Estimated by a model fitted to DFT

ML-predicted r2SCAN+rVV10 predicts that Fm-3m YB12(110) on Fd-3m La2Hf2O7(110) (remark: this method failed a lab check: work of separation) has a work of separation of 1.6 J m-2.
ML-predicted r2SCAN+rVV10 gives PdCu3(100)/Ru(10-11) a work of separation of 4.39 J m-2.
ML-predicted r2SCAN+rVV10 predicts that BaF2(111)/PbTi3O7(001) has a work of separation of 0.97 J m-2.
ML-predicted r2SCAN+rVV10 predicts that α-W(110)/Ir4Si5(001) has a work of separation of 4.35 J m-2.
ML-predicted r2SCAN+rVV10 gives HfSe3(10-1)/tetragonal HfO2(001) a work of separation of 0.82 J m-2.
ML-predicted r2SCAN+rVV10 gives ScPd3(111)/Au(111) a work of separation of 3.2 J m-2.
ML-predicted r2SCAN+rVV10 predicts that V3Sn(100)/HoS(100) has a work of separation of 1.93 J m-2.
ML-predicted r2SCAN+rVV10 predicts that NbIr(110)/MgB9N(0001) (remark: this method failed a lab check: work of separation) has a work of separation of 4.31 J m-2.